Machine-learning estimates, not calculations

crystal, symmetry, system, theory, result
wurtzite GaN, -, O_i defect as a nearest neighbour of the C interstitial, ML-predicted HSE06, binding energy (attraction positive) for C_i(0) + O_i(0) → C_i–O_i(0) 1.92 eV
wurtzite AlN, -, complex of Ga substituting for N and Se in place of one N atom, surrogate HSE06, binding energy (positive if they attract) (Ga_N(+4) + Se_N(+1) → Ga_N–Se_N(+5)) -1.29 eV
zinc-blende boron nitride, -, complex formed by a vanadium interstitial defect and substitutional beryllium on the boron site, ML-estimated HSE06, binding energy (positive if they attract) (Be_B(-1) + vanadium_i(+3) → Be_B–vanadium_i(+2)) 2.96 eV
β-Ga2O3, C2/m, "Mo on Ga's site next to interstitial vanadium (V, which isn't a vacancy)", estimated hybrid DFT (HSE06), binding energy (positive if bound) for Mo_{Ga}⁰ + vanadium_{i}²⁺ ⇌ (Mo_{Ga}–vanadium_{i})²⁺ 0.3 eV
θ-Al2O3, -, substitutional Cu on the Al sublattice paired with Mg on the Al site, ML-HSE06, binding energy (positive if they attract) (between neutral defects) 0.51 eV
monoclinic ZrO2, -, Ge_Zr-S_O pair, ML-HSE06, stabilization energy of the pair in Ge_Zr(0) + S_O(+2) → Ge_Zr–S_O(+2) 1.52 eV
germanium, -, nearest-neighbor pair of a Be_i interstitial and a tin atom occupying a germanium site, ML-estimated HSE06, binding energy (positive if they attract) (between neutral defects) 0.16 eV
rutile SnO2, P42/mnm, Ti_Sn-Cu_i pair, surrogate HSE06, E_B (neutral) 0.43 eV
β-Si3N4, -, Ta-on-Si substitution immediately neighbouring the Nb-on-Si substitution, surrogate HSE06, energy released by the reaction Nb_Si(-1) + Ta_Si(0) → Nb_Si–Ta_Si(-1) 1.26 eV
c-Si, -, vanadium in an interstitial position next to S at a substitutional site, surrogate DFT-HSE06, pairing energy (isolated defects minus complex) for (S_Si-vanadium_i)^× from S_Si^× + vanadium_i^× 1.65 eV
4H-SiC, P63mc, Cl at an interstitial site adjacent to one H atom in an interstitial position, ML-predicted HSE06, binding energy with the Fermi level at the conduction band's bottom 0.09 eV
2H-WS2, P63/mmc, S interstitial beside an Ag atom occupying a W site, ML-predicted HSE06, binding energy (positive if they attract) (Ag_W(0) + S_i(0) → Ag_W–S_i(0)) 0.69 eV
cuprite Cu2O, -, nearest-neighbor pair of substitutional titanium on the copper sublattice and chlorine at an oxygen site, estimated HSE06, energy gain upon Cl_O(-1) + Ti_Cu(+1) → Cl_O–Ti_Cu(0) 0.85 eV
CuAu-type InGaAs2, -, "Nb substituting for Ga beside a Mg atom occupying an In site, an ordered alloy", ML-estimated HSE06, binding energy evaluated at the valence band's top 0.49 eV
"hafnon, HfSiO4", -, nearest-neighbor pair of a Cu atom at an interstitial site and a Ga atom occupying a Si site, surrogate HSE06, binding energy of the -2 complex 0.22 eV
InGaZnO4, P2/m, "Hf on Ga's site next to Sn on In's site, an ordered alloy", ML-predicted HSE06, binding energy (Fermi level at the valence band's top) -0.23 eV
monoclinic HfO2, -, Al_Hf substitutional defect as a nearest neighbour of an interstitial Cu atom, ML-predicted HSE06, fixed-charge binding energy for Al_Hf(-1) + Cu_i(+2) → Al_Hf–Cu_i(+1) 1.53 eV
zinc-blende GaAs, -, nearest-neighbor pair of substitutional nitrogen on the arsenic sublattice and lanthanum at a gallium site, ML-HSE06, binding energy associated with La_Ga(0) + N_As(0) → La_Ga–N_As(0) 0.75 eV
zinc-blende CdTe, -, Ge occupying one Cd site paired with La on the Cd sublattice at nearest-neighbour distance, ML-HSE06, binding energy for Ge_Cd(+2) + La_Cd(+1) → Ge_Cd–La_Cd(+3) -0.4 eV
sinoite (Si2N2O), -, C on N's site next to Sb on Si's site, estimated HSE06, pair binding energy at total charge 0 1.77 eV
C, Fd-3m, 1NN complex of Sn substituting for C with the Li_i defect, ML-predicted HSE06, binding energy of the +1 complex 0.67 eV
hexagonal La2O3, -, nearest-neighbour pair of Ca occupying one La site and N on the O sublattice, surrogate HSE06, binding energy of the complex formed via Ca_La(0) + N_O(+5) → Ca_La–N_O(+5) 1.32 eV
2H-MoS2, P63/mmc, C_S-Mg_Mo complex, ML-HSE06, binding energy (positive if they attract) (C_S(0) + Mg_Mo(-1) → C_S–Mg_Mo(-1)) 0.94 eV
"Hf0.5Zr0.5O2 in hafnia's polar orthorhombic form, with Hf and Zr in alternate (001) planes", -, La at a site normally held by Zr and Fe at an interstitial site on neighbouring sites, ML-estimated HSE06, stabilization energy of the pair in La_Zr(-1) + Fe_i(0) → La_Zr–Fe_i(-1) 0.28 eV